formula & space group & system & functional & remark & E(0/+) - E$_{VBM}$ [eV] \\
\hline
InZn$_{2}$CuSe$_{4}$ & I$\bar{4}$2m & Zn-on-Cu antisite (ZnCu) & ML-HSE & further charges may be stable & 1.44 \\
PuScK$_{2}$O$_{6}$ & Fm$\bar{3}$m & O-site N (NO) & ML-HSE & further charges may be stable & 1.49 \\
Ga$_{2}$TeS$_{2}$ & Cc & Ga-site Pt (PtGa) & ML-r2SCAN+rVV10 with HSE06 band edges & further charges may be stable & 0.53 \\
aluminium nitride & P6$_{3}$mc & Al vacancy (VAl) & ML-HSE & further charges may be stable & 1.44 \\
MgAl2C2 & P-3m1 & Co on Mg's site & ML-r2SCAN with HSE06 band edges & further charges may be stable & 0.29 \\
Ba$_{5}$Si$_{2}$N$_{6}$ & P2$_{1}$2$_{1}$2$_{1}$ & Si-site Pd (PdSi) & ML-r2SCAN with HSE06 band edges & further charges may be stable & 1.13 \\
TiGe$_{2}$O$_{6}$ & C2/c & O-site F (FO) & ML-r2SCAN with HSE06 band edges & further charges may be stable & 3.92 \\
C$_{2}$H$_{5}$NaO$_{6}$P$_{2}$Zn & P2$_{1}$/c & O-site F (FO) & ML-HSE & further charges may be stable & 4.31 \\
scandium orthovanadate & I4$_{1}$/a & vanadium-site Mo (Mo$_{V}$) & ML-HSE & further charges may be stable & 3.21 \\
GaCdSbTe & R3m & Te-on-Sb antisite (TeSb) & ML-HSE & further charges may be stable & 0.81 \\
AlCaBO$_{4}$ & Pnma & Al-site Cr (CrAl) & ML-r2SCAN with HSE06 band edges & further charges may be stable & 2.15 \\
K2Se & Fm-3m & V on K's site & ML-HSE & further charges may be stable & 2.58 \\
Hf2SN2 & I4/mmm & interstitial N & ML-r2SCAN with HSE06 band edges & further charges may be stable & 0.53 \\
ordered Mg$_{0.75}$Zn$_{0.25}$S & P$\bar{4}$3m & Zn-site Li (LiZn) & ML-r2SCAN with HSE06 band edges & further charges may be stable & 0.56 \\
CuHoS$_{2}$ & Pnma & Cu-site Zr (ZrCu) & ML-r2SCAN with HSE06 band edges & further charges may be stable; 4f levels left out & 2.12 \\
Ag2ZnGeS4 & I-4 & Al on Zn's site & ML-r2SCAN with HSE06 band edges & further charges may be stable & 2.12 \\
CaS$_{3}$O$_{10}$ & P2$_{1}$/c & O-site Cu (CuO) & ML-r2SCAN with HSE06 band edges & further charges may be stable & 2.93 \\
indium(III) antimonide & P6$_{3}$mc & In-site Sc (ScIn) & ML-DD-RSH-CAM & further charges may be stable & 0.01 \\
Rb2AgAs & Cmcm & Ba on Rb's site & ML-r2SCAN+rVV10 with HSE06 band edges & further charges may be stable & 1.61 \\
Ca$_{4}$Sb$_{2}$O$_{9}$ & P2$_{1}$/c & Sb-site W (WSb) & ML-HSE & further charges may be stable & 3.81 \\
Ti$_{2}$ZrO$_{5}$ & C2/m & Zr-site Ca (CaZr) & ML-r2SCAN+rVV10 with HSE06 band edges & further charges may be stable & 0.46 \\
GaAlSb2 & R3m & Si on Ga's site & ML-HSE & further charges may be stable & 1.06 \\
lanthanum fluoride sulfide & P6$_{3}$/mmc & S-site O (OS) & ML-HSE & further charges may be stable & 0.40 \\
AuLaBaTeSe$_{2}$ & Cmcm & La-site Zr (ZrLa) & ML-r2SCAN+rVV10 with HSE06 band edges & further charges may be stable & 1.19 \\